Properties predicted by machine learning for known or invented materials

ML-r2SCAN run on Sc2TeSeS [Cm], at 300 K finished: lattice thermal conductivity without isotope scattering = 4.2 W/(m·K)
ML-r2SCAN+rVV10 with HSE06 band edges run on Sr2ZnP2 [Ibam], P interstitial (P_i) (remark: further charges may be stable) finished: E(-/0) - E_VBM = 0.72 eV
ML-r2SCAN run on KZrBi [C2/m] (remark: without LO-TO splitting) finished: ω_max(Γ) = 202 cm^-1
ML-r2SCAN run on Pt2BeCaSe4 [I-4] finished: clamped-ion permittivity ε∞ computed with the r2SCAN functional = 10.4
ML-r2SCAN run on Sr5Pt2O9 [C2/c] (remark: without LO-TO splitting) finished: ω_max(Γ) = 635 cm^-1
ML-r2SCAN run on Li2GaSi22PO49 [P-1] finished: compression modulus = 50.1 GPa
ML-r2SCAN+rVV10 run on TbMnAs2 [P4/nmm] finished: shear modulus G = 54 GPa
ML-HSE06+SOC run on InxAl1−xSb (x = 0.75)/InxAl1−xSb (x = 0.5) heterostructure, strained to CdS0.5Te0.5 (001) (remark: this method failed a lab check) finished: hole barrier from the first layer into the second layer = 0.19 eV